README: all listed values are machine-learned estimates of what the stated method would give and should not be cited as calculations or measurements. Some random noise has been added.

Our surrogate r²SCAN+rVV10 estimate of the work of adhesion (energy per area to part the interface into relaxed surfaces, leaving the impurity where the energy is lower) for the Pd (111)/Zr-terminated aluminium diboride-structured ZrB2 (0001) interface with 3.3 S atoms per square nanometre (remark: this method has passed no lab check, and failed one on pairs that react) is about 3.2 J/m^2.
We consider Ag (111) bonded to ζ-Fe2N-structured W2C (101) with 8.2 C atoms per square nanometre in between (remark: not checked against measurements), for which the surrogate r²SCAN interfacial work of separation is about 1.3 J/m^2.
For the Au (111)/Pd-terminated delafossite-structured PdCoO2 (0001) interface with Cl at a dose of 8.3e14 cm^-2 (remark: this method has passed no lab check, and failed one on pairs that react), surrogate r²SCAN+rVV10 gives the relaxed separation work as 0.7 J/m^2.
In the surrogate r²SCAN+rVV10 description of Pt (001) on rutile-structured RuO2 (110) with a sheet density of 7.1e14 H atoms per cm² between them (remark: this method has passed no lab check, and failed one on pairs that react), the relaxed work of separation is 1.5 J/m^2.
When the Ag (111)-on-rutile-structured RuO2 (110) interface carrying S at 3.4 atoms per nm² (remark: this method has passed no lab check, and failed one on pairs that react) is treated with surrogate r²SCAN+rVV10, the relaxed work of separation (cost per unit area of detaching the film, with the impurity on the more favourable face) is 1.2 J/m^2.
Method: surrogate r²SCAN; property: separation energy per unit area (after relaxation, impurity kept on the side that minimizes the energy); structure: the interface between CuZn (110) and molybdenum disilicide-structured WSi2 (001) containing 0.60 ML of B (remark: not checked against measurements); value: 1.82 J/m^2.
The surrogate r²SCAN value of the work of separation (relaxed separated slabs minus the joined interface, per unit area, with the impurity on its preferred side) for an overlayer of Ca (111) on aluminium diboride-structured ScB2 (10-11) with B at an areal density of 5.6 nm^-2 at the buried interface (remark: not checked against measurements) is about 2.1 J/m^2.
Entry for Sn (100) on Fe2P-structured Pd2Si (10-11) with an amount of C equivalent to 1/4 ML trapped beneath the film (remark: this method has passed no lab check, and failed one on pairs that react): surrogate r²SCAN+rVV10 interfacial work of separation (both surfaces relaxed, impurity retained by the one that binds it more strongly) = 1.65 J/m^2.
For Ru (0001) on δ-MoN-structured MoN (10-10) with 11.4 atoms of Mg per square nanometre between them (remark: this method has passed no lab check, and failed one on pairs that react), the surrogate r²SCAN+rVV10 work of separation after relaxation is 3.2 J/m^2.
Here the impurity-modified work of separation for Au (111) deposited over Si at 7.2 atoms per nm² on TiSi2 (010) (C49 type) (remark: this method has passed no lab check, and failed one on pairs that react) is given by surrogate r²SCAN+rVV10 as 2.09 J/m^2.
